Neural-network predictions (not first-principles results).

[an ML model of a dielectric-dependent hybrid with spin–orbit coupling] PbHf0.25Ti0.75O3/SrGeO3 interface on CaZr0.5Sn0.5O3(001) (remark: this method failed a lab check): valence band offset ΔEv (positive if lower in the second layer) = 0.91 eV
[ML-DFT-r2SCAN] Ag2GeF6 in C2/m: hole effective mass mh* = 8.7 m0
[ML-DFT-r2SCAN] W (tungsten), Ga at infinite dilution: enthalpy of solution from the pure element = 0.75 eV
[ML-DFT-r2SCAN] Ag2CuGaS4 in I-4: formation energy per atom = -0.36 eV atom⁻¹
[ML-HSE06 with spin–orbit coupling] Si0.28125Ge0.71875/Si0.28125Ge0.59375Sn0.125 interface on Si0.6875Ge0.3125(001) (remark: this method failed a lab check): conduction band offset ΔEc (positive if lower in the first layer) = -0.08 eV
[ML-DFT-r2SCAN] LaYMg2Ag4 in R-3m: estimated band gap = 0.00 eV
[ML-DFT-r2SCAN] Ca2Ta2InFeIr3 in #156: bulk modulus B = 134 GPa
[ML-DFT-r2SCAN] BaAu6Al in #123: plasma energy ħω_p = 4.73 eV
[an ML model of the study of a defect (r²SCAN+rVV10, against HSE06's band edges)] Tl2CaSe2 in #166, Na(Ca) (remark: further charges may be stable): ΔHf of the defect at EF = E_VBM + Eg/2 in its most favorable growth limit = -0.83 eV
[ML-r²SCAN+rVV10 with HSE06 band edges] WN(0001) [P-6m2]/NaHoS2(10-14) [R-3m] (remark: this method failed a lab check; 4f levels left out): Ec − EF at the interface = 0.52 eV
[ML-DFT-r2SCAN] Rb2NaAsO4 in #36: hole effective mass mh* = 11.8 m0
[ML-r²SCAN with HSE06 band edges] Ba3ZnNb2O9 (barium zinc niobate) in #164, Li(Zn) (remark: further charges may be stable): (0/-) level relative to the valence band maximum = 0.60 eV
[ML-DFT-r2SCAN] Ce4ZrN5 in #166: shear modulus of elasticity = 93 GPa
[ML-DFT-r2SCAN] Y3WRu4 (321) in #229: surface energy = 1.85 J/m^2
[ML-DFT-HSE06] BiInO3 (bismuth indate) in #62, (100) surface plane, from the bulk band edges: VBM depth below vacuum = 6.60 eV
[ML-DFT-r2SCAN] ScPN2 in #2, 300 K: lattice contribution to thermal conductivity in the isotopically pure limit = 11.9 W/m-K
[ML-r²SCAN+rVV10] BaHf4S8 in #166, neutral V(S), S-rich regime: E_form = 4.48 eV
[ML-r²SCAN with HSE06 band edges] Bi2Si2O7 in C2/m, Sn on Bi's site, in the growth that favours it most (remark: further charges may be stable): formation energy (EF = Eg/2) = 0.53 eV
[ML-DFT-HSE06] SnP2N4 (100) in #35, from the bulk band edges: VBM depth below vacuum = 6.16 eV
[ML-DFT-r2SCAN] largely disordered CrHf on amorphous HfO2 (remark: a learned potential made the glass): rigid work of separation = 4.16 J/m^2
[ML-DFT-HSE06] CsLaP4O12 in #4: estimated band gap = 7.53 eV
[ML-r²SCAN+rVV10 with HSE06 band edges] Ga(111) [Cmce]/AlAs(110) [F-43m] (remark: this method failed a lab check): Ec − EF at the interface = 1.00 eV
[ML-DFT-HSE06] GaTeRhO6 in P42nm: estimated band gap = 2.54 eV
[ML-r²SCAN+rVV10] Ca3Ag6Ge3Se8O4 in #25: effective mass of electrons = 0.225 m0